1. hexagonal Nb₃RuTi₂ (space group P6₃/mmc, No. 194): ML-r2SCAN bulk resistivity at room temperature 48 micro-ohm cm
2. monoclinic Sb₄Zr₇ (space group C2/m, No. 12): ML-PBEsol bulk resistivity at room temperature 109 micro-ohm cm